Approximate values from a learned model:

Y3Ag3ZrTe8 (space group R-3m, #166), (11-20) surface by ML-r2SCAN+rVV10 -> ionization energy 5.14 eV
RhTl2TiO8 (space group Cmmm, #65), (010) surface, from the bulk band edges by ML-HSE -> ionization energy 7.58 eV
scheelite LaNbO4, (110) surface by ML-r2SCAN+rVV10 -> ionization energy 6.70 eV
Sc2Ge2O7 (space group P2_1/m, #11), vanadium substitutional on scandium by ML-HSE (remark: further charges may be stable) -> transition level above valence band (0/-1) 4.34 eV
K3Mg2H7 (space group I4/mmm) by ML-r²SCAN -> mean electron mass 0.58 m_e
Ga-terminated Ti2GaC(0001) covered by Os(0001) by ML-r2SCAN+rVV10 (remark: this method failed a lab check) -> work of separation 4.31 J/m²
Ta4MoSe8 (space group P63/mmc) by ML-r²SCAN -> bulk modulus 85 GPa
Dy2Ga17 (space group R-3m, #166) by ML-r²SCAN -> plasma frequency 5.17 eV
Hf4Nb3Cr9 (space group I-42m, #121), (102) surface by ML-r²SCAN -> surface energy 2.21 J/m2
H26C32BrN7 (space group C2/c, #15) by ML-r2SCAN+rVV10 -> hole mass 8.9 m_e
Mg2Si3GeBiSb3 (space group P3, #143), (10-12) surface by ML-r2SCAN+rVV10 -> work function 4.50 eV
MgZn5Be4S10 (space group Cm, #8) by ML-r²SCAN -> bulk modulus 82 GPa